Estimated by a model fitted to DFT

| Formula | Space group | System | Functional | Result |
|---|---|---|---|---|
| α-Al2O3 | R-3c | Fe on Al's site next to Si on Al's site | ML-HSE06 | association energy (energy cost of separating the pair) for Fe_Al[+] + Si_Al[+] -> (Fe_Al-Si_Al)[2+] -0.32 eV |
| InGaZnO4 | P2/m | As on O's site next to Sc on Ga's site, an ordered alloy | surrogate HSE06 | association energy (energy cost of separating the pair) for As_O[3+] + Sc_Ga[0] -> (As_O-Sc_Ga)[3+] 0.25 eV |
| wurtzite gallium(III) nitride | P63mc | Si_Ga–Zr_Ga | ML-HSE06 | association energy (energy cost of separating the pair) for neutral pair from neutral constituents -0.38 eV |
| 4H-silicon carbide | - | vanadium at the silicon position adjacent to copper at an interstitial site | estimated HSE06 | association energy (energy cost of separating the pair) for vanadium_Si[+] + Cu_i[+] -> (vanadium_Si-Cu_i)[2+] 0.22 eV |
| c-indium sesquioxide | - | Ga_O–Vac_In | ML-HSE06 | association energy (energy cost of separating the pair) for Fermi level in the middle of the gap 5.84 eV |
| hafnium dioxide (HfO2) | Pca21 | Fe_Hf–P_O | estimated HSE06 | association energy (energy cost of separating the pair) for Fermi level in the middle of the gap 0.61 eV |
| HfZrO4 | Pc | Al on Zr's site next to B on Hf's site, an ordered alloy | estimated HSE06 | association energy (energy cost of separating the pair) for Fermi level at the conduction band minimum 0.02 eV |
| 2H-MoS2 | P63/mmc | vacancy of Mo next to interstitial Na | estimated HSE06 | association energy (energy cost of separating the pair) for neutral pair from neutral constituents 2.04 eV |
| baddeleyite (zirconium oxide) | - | Cd_Zr–W_Zr | surrogate HSE06 | association energy (energy cost of separating the pair) for Cd_Zr[-] + W_Zr[2+] -> (Cd_Zr-W_Zr)[+] 0.77 eV |
| α-quartz silicon dioxide | - | As_O–Mg_Si | ML-HSE06 | association energy (energy cost of separating the pair) for As_O[+] + Mg_Si[0] -> (As_O-Mg_Si)[+] 6.18 eV |
| CuAu-I ordered InGaAs2 | - | Fe_Ga–Sn_In, an ordered alloy | estimated HSE06 | association energy (energy cost of separating the pair) for Fermi level at the valence band maximum 0.03 eV |
| zinc-blende gallium(III) phosphide | - | In_Ga–Se_P | ML-predicted HSE06 | association energy (energy cost of separating the pair) for In_Ga[0] + Se_P[+] -> (In_Ga-Se_P)[+] 0.03 eV |